Surrogate-model predictions

ML-estimated HSE06 gives B on C's site next to interstitial F in 4H-SiC a binding energy (positive if they attract) (B_C(-1) + F_i(+1) → B_C–F_i(0)) of 1.9 eV. surrogate r2SCAN predicts that Mo interstitial carrying total charge 0 in ZnSe (zinc-blende) has a migration barrier of 0.98 eV. ML-HSE06 gives aluminum at a hafnium site next to a molybdenum atom occupying a hafnium site in monoclinic HfO2 a binding energy (positive if they attract) (Al_Hf(-1) + Mo_Hf(-1) → Al_Hf–Mo_Hf(-2)) of -0.11 eV. estimated HSE06 gives C substituting O and migrating via a O vacancy, q = 0 in GeO2 (α-quartz) an activation energy for migration of 3.16 eV.